Surrogate-model predictions

With ML-r2SCAN+rVV10, we obtain for trigonal TiS2(0001) on a tetragonal K2MgH4(001) substrate a work per unit area to separate the interface into two free surfaces of 0.39 J m⁻².
Calculations on Hf(0001) on ScB2(10−11) with ML-r2SCAN+rVV10 (remark: this method has passed no lab check, and failed one on pairs that react) yield a reversible work per unit area to separate the interface into two free surfaces of 3.4 J m⁻².
With ML-r2SCAN+rVV10, we obtain for Fm-3m Co2MnSn(100) on P63/mmc V2AlC(0001) a work per unit area to separate the interface into two free surfaces of 5.18 J m⁻².
Calculations on cubic ZrN(100) on a rhombohedral CsICl2(01-12) substrate with ML-r2SCAN+rVV10 (remark: this method failed a lab check: work of separation) yield a work per unit area to separate the interface into two free surfaces of 1.58 J m⁻².
With ML-r2SCAN+rVV10, we obtain for cubic FeCo(110) on a hexagonal Dy(0001) substrate a work per unit area to separate the interface into two free surfaces of 3.45 J m⁻².
With ML-r2SCAN+rVV10, we obtain for Cmcm CsCuO(110) on P-4m2 HgCdTe2(100) [zincblende (110)] a work per unit area to separate the interface into two free surfaces of 0.26 J m⁻².
Calculations on trirutile MgSb2O6(001) on a tetragonal Sr4As2O(001) substrate with ML-r2SCAN+rVV10 yield a work per unit area to separate the interface into two free surfaces of 2.61 J m⁻².
Calculations on Na(110) on Nb-terminated Nb2AlC(0001) with ML-r2SCAN+rVV10 (remark: this method has passed no lab check, and failed one on pairs that react) yield a reversible work per unit area to separate the interface into two free surfaces of 1.46 J m⁻².
With ML-r2SCAN+rVV10, we obtain for rhombohedral RbLaO2(0001) on a cubic Si(111) substrate a work per unit area to separate the interface into two free surfaces of 0.42 J m⁻².
With ML-r2SCAN+rVV10, we obtain for hexagonal Hf5Al3N(10-10) on a perovskite CaSnO3(001) substrate (remark: this method failed a lab check: work of separation) a work per unit area to separate the interface into two free surfaces of 3.46 J m⁻².
With ML-r2SCAN+rVV10, we obtain for 413 MAX phase AlTi4N3(0001) on a cubic Yb(111) substrate a work per unit area to separate the interface into two free surfaces of 2.64 J m⁻².
Calculations on Pa-3 SrN2O6(110) on Pnma CaTiO3(100) with ML-r2SCAN+rVV10 yield a work per unit area to separate the interface into two free surfaces of 0.63 J m⁻².
With ML-r2SCAN+rVV10, we obtain for orthorhombic Ti9Se2(010) on a cubic TaN(100) substrate a work per unit area to separate the interface into two free surfaces of 2.36 J m⁻².
Calculations on bcc Li(100) on a hexagonal ZrNi3(10-10) substrate with ML-r2SCAN+rVV10 yield a work per unit area to separate the interface into two free surfaces of 2.16 J m⁻².
Calculations on hexagonal Tm(10-10) on a rock-salt KH(100) substrate with ML-r2SCAN+rVV10 (remark: this method failed a lab check: work of separation) yield a work per unit area to separate the interface into two free surfaces of 0.69 J m⁻².
Calculations on hexagonal Ti(0001) on a tetragonal PdHg(110) substrate with ML-r2SCAN+rVV10 yield a work per unit area to separate the interface into two free surfaces of 3.47 J m⁻².
Calculations on rhombohedral Bi4Se3(0001) on an α-MoB(001) substrate with ML-r2SCAN+rVV10 yield a work per unit area to separate the interface into two free surfaces of 1.25 J m⁻².
Calculations on Ni(111) on ThO2(110) with ML-r2SCAN+rVV10 (remark: this method failed a lab check: a work of adhesion's change between two substrates) yield a reversible work per unit area to separate the interface into two free surfaces of 1.3 J m⁻².
Calculations on hexagonal Ti(0001) on an orthorhombic V2C(110) substrate with ML-r2SCAN+rVV10 yield a work per unit area to separate the interface into two free surfaces of 4.82 J m⁻².
With ML-r2SCAN+rVV10, we obtain for Fddd TiSi2(001) on P42/mnm MoO2(101) a work per unit area to separate the interface into two free surfaces of 2.78 J m⁻².
Calculations on tetragonal Zr5Te4(110) on a rutile IrO2(110) substrate with ML-r2SCAN+rVV10 yield a work per unit area to separate the interface into two free surfaces of 2.56 J m⁻².
Calculations on chalcopyrite CuAlTe2(110) on a rhombohedral RbNdS2(0001) substrate with ML-r2SCAN+rVV10 yield a work per unit area to separate the interface into two free surfaces of 0.25 J m⁻².
Calculations on Fm-3m Au(100) on Pnma HfSi(210) with ML-r2SCAN+rVV10 yield a work per unit area to separate the interface into two free surfaces of 2.74 J m⁻².
With ML-r2SCAN+rVV10, we obtain for α-Al(110) on an orthorhombic MoO3(100) substrate (remark: this method failed a lab check: work of separation) a work per unit area to separate the interface into two free surfaces of 2.19 J m⁻².
With ML-r2SCAN+rVV10, we obtain for rhombohedral NiTiO3(10-11) on a hexagonal ZnO(10-10) substrate a work per unit area to separate the interface into two free surfaces of 1.53 J m⁻².
Calculations on D03 Fe3Si(100) on a tetragonal FeNi(001) substrate with ML-r2SCAN+rVV10 yield a work per unit area to separate the interface into two free surfaces of 5.34 J m⁻².
Calculations on tetragonal SrS2(112) on a half-Heusler NdPdBi(110) substrate with ML-r2SCAN+rVV10 yield a work per unit area to separate the interface into two free surfaces of 1.33 J m⁻².
With ML-r2SCAN+rVV10, we obtain for Pm-3m TiRu(111) on P-3m1 Sc2C(0001) a work per unit area to separate the interface into two free surfaces of 3.48 J m⁻².
Calculations on cubic Fe4N(110) on a cubic CeO2(110) substrate with ML-r2SCAN+rVV10 (remark: this method failed a lab check: work of separation) yield a work per unit area to separate the interface into two free surfaces of 3.16 J m⁻².
With ML-r2SCAN+rVV10, we obtain for hexagonal WSe2(0001) on a 1:2 ordered perovskite Ba3MgNb2O9(0001) substrate a work per unit area to separate the interface into two free surfaces of 0.47 J m⁻².
With ML-r2SCAN+rVV10, we obtain for fcc Cu(111) on a trigonal Ni2In3(01-11) substrate a work per unit area to separate the interface into two free surfaces of 2.4 J m⁻².
With ML-r2SCAN+rVV10, we obtain for cubic AuZn(100) on a tetragonal TmOI(001) substrate (remark: this method failed a lab check: work of separation) a work per unit area to separate the interface into two free surfaces of 0.57 J m⁻².